Neural-network predictions for materials that may not exist (not first-principles results).

compound & space group & method & longitudinal acoustic velocity [km s⁻¹] \\
\hline
Sr-Ca-Cu-Al compound SrCaCu₄Al₂ & P6̄m2, no. 187 & ML-r²SCAN & 4.69 \\
SrBaTi₂S₆ (strontium barium titanium sulfide) & Cmcm, no. 63 & ML-r²SCAN & 5.28 \\
EuLa2O4Cl & P4/mmm & ML-r²SCAN & 4.73 \\
Ni₃Ge₂Sb₂ & C2/m, no. 12 & ML-r²SCAN & 4.57 \\
PbHfSiO₅ & F222, no. 22 & ML-r²SCAN & 5.23 \\
Gd₁₈VFe₃Cl₃₅ (gadolinium vanadium iron chloride) & P4₂/nmc, no. 137 & ML-r2SCAN+rVV10 & 3.56 \\
Hf-Ta-Ti compound Hf₂₁Ta₄Ti₇ & I4/mmm, no. 139 & ML-r²SCAN & 3.85 \\
TiNi3Au2 & P-3m1 & ML-r²SCAN & 4.55 \\
Sc₅SbS₄ & I4/m, no. 87 & ML-r²SCAN & 6.36 \\
Tl2Pt3SnS6 & P-3m1 & ML-r2SCAN+rVV10 & 2.78 \\
Ba₄La₂Al₉Ge₆ (barium lanthanum aluminum germanide) & C2/m, no. 12 & ML-r²SCAN & 4.54 \\
NaTiO(PO₄) & P1̄, no. 2 & ML-r²SCAN & 6.91 \\
CaHg₂(AsO₄)₂ & C2/c, no. 15 & ML-r²SCAN & 3.84 \\
Ba₂Be₂TiO₆ (barium beryllium titanium oxide) & R3̄m, no. 166 & ML-r²SCAN & 6.12 \\
Tm-Au-Al compound TmAuAl & P6̄2m, no. 189 & ML-r²SCAN & 3.97 \\
KSnPS₅ & P312, no. 149 & ML-r2SCAN+rVV10 & 3.51 \\
Y₄GeC₂Sb & P6̄m2, no. 187 & ML-r²SCAN & 5.41 \\
Co5Cu & C2/m & ML-r²SCAN & 5.90 \\
Na₅Er₃N₃ (sodium erbium nitride) & P6̄2m, no. 189 & ML-r²SCAN & 3.53 \\
Zr₆OC₂ & Pnnm, no. 58 & ML-r²SCAN & 6.18 \\
potassium silyl & P2₁/m, no. 11 & ML-r²SCAN & 4.27 \\
RhPt4Cu7 & P-3m1 & ML-r²SCAN & 4.66 \\
C₁₀H₁₆N₂S₈ & P1̄, no. 2 & ML-r2SCAN+rVV10 & 3.47 \\
Ba-Mg-Au-In compound BaMgAu₂In & I4̄m2, no. 119 & ML-r²SCAN & 3.01 \\